Estimates for ideal, clean interfaces

Pt (111) grown on cubic SrZrO3 (100); estimated r2SCAN+rVV10 (remark: this method failed a lab check: work of separation); work of separation (WoS) 1.6 J/m²
CoSn (0001) grown on YB6 (111); estimated r2SCAN+rVV10; work of separation (WoS) 2.7 J/m²
ScAl3 (110) grown on TiTc (100); estimated r2SCAN+rVV10; work of separation (WoS) 4.2 J/m²
VFeSb (110) grown on Sr3Ti2O7 (001); estimated r2SCAN+rVV10; work of separation (WoS) 1.5 J/m²
P63/mmc WSe2(0001) on Pnma SrIn2O4(100); estimated r2SCAN+rVV10; work of separation (WoS) 0.4 J/m²
Au (110) grown on AgCoO2 (10-10); estimated r2SCAN+rVV10 (remark: this method failed a lab check: work of separation); work of separation (WoS) 1.3 J/m²
Ba3As2O8 (0001) grown on hexagonal BN (0001); estimated r2SCAN+rVV10; work of separation (WoS) 0.4 J/m²
VNi3 (112) grown on Cu (100); estimated r2SCAN+rVV10; work of separation (WoS) 3.9 J/m²
Ag3Sn (100) grown on B6As (0001); estimated r2SCAN+rVV10 (remark: this method failed a lab check: work of separation); work of separation (WoS) 2.5 J/m²
Pnma CaSnO3(100) on P21/c SrNb2O6(010); estimated r2SCAN+rVV10; work of separation (WoS) 2.1 J/m²
Ca4As2O (001) grown on Ca4Sb2O (001); estimated r2SCAN+rVV10; work of separation (WoS) 1.3 J/m²
TaTe2 (20-1) grown on RbN3 (100); estimated r2SCAN+rVV10 (remark: this method failed a lab check: work of separation); work of separation (WoS) 0.3 J/m²